Approximate values from a learned model for materials that may not exist (not simulated directly)

With ML-DFT-r2SCAN, we obtain for Y2Ni4AlGe3 in #115 a plasma energy ħω_p of 4.6 eV. Calculations on Zr2Zn2Sn in P4/m with ML-DFT-r2SCAN yield a plasma energy ħω_p of 2.8 eV.